Estimates, from a fitted model

# ML-estimated bulk modulus K [GPa]; ML-estimated characteristic Debye temperature [K]; ML-estimated linear thermal expansivity [10⁻⁶/K]; ML-estimated total thermal conductivity [W/mK]
YPO₃: 100 432 10.4 4.58
Cu₀.₉₈Mn₀.₇₂Mg₀.₂₄As: 76 250 17.7 4.11
Cs6Sr4AlZn2Sb7: 21 151 23.6 0.54
GdV₂: 79 218 7.8 10.7
NdSc0.95Lu0.05O3: 170 512 8.5 3.05
InGeB3 (space group P-31m): 120 469 8.2 21.1
KLiO: 41 400 26.7 3.04
EuYO₃: 150 421 7.8 4.54
B₆W: 270 848 5.0 58
Pt₂Mo₃Li: 220 310 9.2 19.7
Nb₀.₇₂Mo₀.₂₈ (space group Im3̄m, no. 229): 190 313 7.0 62
Ca(PF₆)F (space group P1̄, no. 2): 30 321 23.3 1.68
SnSe3: 27 182 15.9 1.53
AlTi₂N₀.₄C₀.₆: 150 724 8.1 30.9
Gd₂Si₂S₇: 52 279 10.7 1.26
P₂O₄.₅S₀.₅: 22 342 20.2 3.10
Sr2Au17: 120 160 15.4 58
Na₅Tb₃SiAs₆: 44 257 17.7 1.62
Ag₃Al₀.₉₉Ge₀.₁₁Si₁.₈: 90 288 16.3 21.5
W₁₇Te₄₇: 29 140 10.9 3.00
CeCoO₃: 160 405 9.8 4.87
Ca₃Zn₆Se₇S₂: 53 258 12.0 1.57
As₂C₁₃: 61 572 11.2 62
Na₀.₉₆Li₀.₀₄F: 48 488 33.9 10.4
Ba₀.₄₂Ni₄Sb₆.₁₄Si₅.₈₆: 90 329 10.9 17.5
Rb₃P₁₁ (space group Pbcn, no. 60): 13 191 28.3 1.85
Ti₅N₄: 240 746 8.3 22.9
HfMgPt₂: 170 234 12.1 40.5
YNb5O14: 180 454 6.5 1.81
SrNd2O4 (space group Pnma): 110 379 12.0 1.97
NaSrF₃ (space group Pm3̄m, no. 221): 54 391 25.0 2.79
Ta₀.₅₅W₀.₄₅B: 330 540 5.5 45.7